Machine-learning estimates for materials that may not exist:

glassy Ge–Si–Te (23 at.% Ge, 18 at.% Si and 59 at.% Te) / ML-HSE (remark: a learned potential made the glass) / estimated gap without tail states 1.5 eV
glassy Si-Ti-O-N (cation ratio Si:Ti = 93:7, N/(N+O) = 0.16) / ML-HSE (remark: a learned potential made the glass) / estimated gap with tail states 3.6 eV
glassy Sb–Se (13 at.% Sb and 87 at.% Se) / ML-HSE (remark: a learned potential made the glass) / estimated gap without tail states 1.8 eV
glassy Si-Ti-O-N (cation ratio Si:Ti = 91:9, N/(N+O) = 0.2) / ML-r²SCAN (remark: a learned potential made the glass) / estimated gap with tail states 2.3 eV
glassy Ge–As–Se (24 at.% Ge, 4 at.% As and 72 at.% Se) / ML-HSE (remark: a learned potential made the glass) / estimated gap without tail states 2.4 eV
glassy silicon aluminum strontium oxide (Al/(Si+Al+Sr) = 0.07, Sr/(Si+Al+Sr) = 0.06) / ML-HSE (remark: a learned potential made the glass) / estimated gap with tail states 5.8 eV
glassy AsSbS (atomic ratio As:Sb:S = 10:10:80) / ML-HSE (remark: a learned potential made the glass) / estimated gap without tail states 2.5 eV
amorphous Al55Mg34Sc11 oxide / ML-HSE (remark: a learned potential made the glass) / estimated gap with tail states 5.0 eV